crystal  space group  functional  result
Ti<sub>2</sub>MoAl  Pmma, No. 51  ML-DFT (r2SCAN)  ε″ (interband, 1.5 eV) 31.5
lithium hydrogen sulfate  P2<sub>1</sub>/c, No. 14  ML-DFT (r2SCAN)  polaron-renormalized electron effective mass 1.09 m_0
SrCa<sub>2</sub>TeO<sub>6</sub>  R-3, No. 148  ML-DFT (r2SCAN)  c-axis hole effective mass 3.8 m_0
AcB<sub>3</sub>O<sub>6</sub>  C2/c, No. 15  ML-DFT (r2SCAN)  max. polar LO freq. 1538 cm^-1
Ca<sub>2</sub>PtAl<sub>4</sub>Sn<sub>2</sub>  I4/mmm, No. 139  ML-DFT (r2SCAN)  Im(ε) at 633 nm 18.0
Li<sub>7</sub>SbO<sub>6</sub>  R3, No. 146  ML-DFT (r2SCAN)  magnitude of the hydrostatic piezoelectric coefficient d<sub>h</sub> 0.87 pC/N
ZrGe2Rh  Immm  ML-DFT (r2SCAN)  maximum plasma frequency 4.43 eV
Cu<sub>3</sub>Ta<sub>3</sub>S<sub>8</sub>  R-3m, No. 166  ML-DFT (r2SCAN)  spin polarization at the Fermi level 8 %